Surrogate-model predictions

- titanium carbide (100) [Fm-3m] deposited on PtSb(10-11) [P63/mmc]: ML-predicted r2SCAN+rVV10 interface separation energy 2.09 J/m^2
- P-3m1 ThCu2P2(10-11) on R-3 CaPtF6(01-12): ML-predicted r2SCAN+rVV10 interface separation energy 1.59 J/m^2
- potassium trisulfide (100) [Cmc21] deposited on dicalcium silicide (001) [Pnma]: ML-predicted r2SCAN+rVV10 interface separation energy 1.62 J/m^2
- tungsten(100) [Im-3m] deposited on AgCd2GaS4(100) [Pmn21]: ML-predicted r2SCAN+rVV10 (remark: this method failed a lab check: work of separation) interface separation energy 2.77 J/m^2